These calculated values have been blurred a little, so none is exact.

In this work, the ε(+/0) − E_v for C on N's site next to Ge on Ga's site in wurtzite GaN (P63mc) at the approximate r²SCAN level is about 0.1 eV.
Property: ε(3+/+) − E_v; system: a substitutional F impurity at the O site neighboring a substitutional C impurity at the O site in ordered Hf0.5Zr0.5O2 (Pc, monoclinic, compositionally ordered alloy); approximate r²SCAN value: about 2.39 eV.
Note on a substitutional Sr impurity at the Zr site neighboring a substitutional Cl impurity at the O site in monoclinic ZrO2: ε(-/2-) − E_v with approximate HSE06 is 5.06 eV.
When a substitutional N impurity at the O site neighboring a substitutional La impurity at the Zr site in ordered Hf0.5Zr0.5O2 (Pc, monoclinic, compositionally ordered alloy) (remark: La_Zr–N_O(+4) has rearranged away from the named sites; La_Zr–N_O(+4) may not be converged) is treated with approximate HSE06, the ε(4+/2+) − E_v is about 1.54 eV.
Going by approximate PBE0, the ε(-/2-) − E_v for a B monovacancy neighboring a substitutional Be impurity at the B site in zincblende BN (remark: Be_B–v_B can rearrange into a lower defect) should be 3.10 eV.
For a substitutional Sc impurity at the Zr site neighboring a substitutional N impurity at the O site in baddeleyite (ZrO2) (remark: N_O–Sc_Zr(+4) may not be converged; the host may rearrange around N_O–Sc_Zr(+3)), the ε(4+/3+) − E_v at the approximate r²SCAN level of theory is 0.27 eV.
For a system consisting of a substitutional Ta impurity at the Zr site neighboring a substitutional La impurity at the Zr site in monoclinic ZrO2, the approximate HSE06 ε(+/0) − E_v is about 0.32 eV.
Modelling O on F's site next to O on F's site in CaF2 (Fm-3m) with approximate r²SCAN, one finds that the ε(+/0) − E_v is 3.03 eV.
Applied to S on C's site next to interstitial C in 4H-SiC (P63mc) (remark: S_C–C_i(+2) is lower with its parts further apart), approximate r²SCAN gives the ε(2+/+) − E_v as 0.2 eV.
Modelling Al on Si's site next to Y on Zr's site in ZrSiO4 (I41/amd) (remark: the host may rearrange around Al_Si–Y_Zr(+1)) with approximate PBE0, one finds that the ε(+/0) − E_v is about 0.0 eV.
As for O on C's site next to P on Si's site in 3C-SiC (F-43m), the ε(2+/+) − E_v with approximate HSE06 comes out at about 0.44 eV.
The ε(0/2-) − E_v for a substitutional Ge impurity at the Al site neighboring a substitutional C impurity at the N site in AlN, according to approximate HSE06, is 5.17 eV.
For Y on Hf's site next to interstitial H in HfO2 (Pca21), the ε(+/0) − E_v at the approximate r²SCAN level of theory is about -0.17 eV.
